Wherever a method is named below, the value is a machine-learned estimate of what it would give, not a calculation or measurement. Some random noise has been added.

For the first-neighbour pair formed by Mn substituting for Ga and C at a site normally held by O in Ga2O3 (C2/m), the pair binding energy (neutral charge states, negative if unbound) at the ML-HSE06 level of theory is 1.03 eV.
For the pairwise binding energy for Ti occupying one Si site in the first coordination shell of an extra S atom between lattice sites in SiC (F-43m) (remark: all defects neutral), the ML-HSE06 value is 1.13 eV.
Checked the ML-HSE06 pair dissociation energy (energy needed to split the neutral pair into isolated neutral defects) for substitutional Li on the Ge site and substitutional Ni in adjacent positions in the Ge (Fd-3m) lattice and got about 0.47 eV.
What does ML-HSE06 give for the defect-pair binding energy of the P_O substitutional defect immediately neighbouring the Ru_Ti substitutional defect in anatase TiO2 (remark: all defects neutral)? about 2.1 eV.
With exchange and correlation described by ML-r2SCAN+rVV10, the relaxed work of separation for the Na(110)/B-ended MoB2(0001) (rhombohedral MoB2 structure) interface with F at a dose of 2.8e14 cm^-2 (remark: this method has passed no lab check, and failed one on pairs that react) is 2.16 J/m².
For a single N atom replacing Si at the plane of contact between TiOs and Si(111) (remark: an idealized interface), the dopant segregation energy at the ML-r2SCAN level of theory is -3.16 eV.
